Machine-learning estimates, not calculations

ML-r2SCAN+rVV10 predicts that a film of MoSi2(101) on HfSiO4(100) (remark: this method failed a lab check: work of separation) has a work of separation of 1.06 J/m².
ML-r2SCAN+rVV10 gives a film of PdSi(101) on Mo3Si(100) a work of separation of 3.85 J/m².